Crystal & Theory & Remark & Hole barrier from the first layer into the second [eV] \\
\hline
In0.9375Al0.0625As0.875Sb0.125/In0.6875Al0.3125As0.875P0.125 on GaSb(110) & ML-HSE06 + SOC & this method failed a lab check & 0.20 \\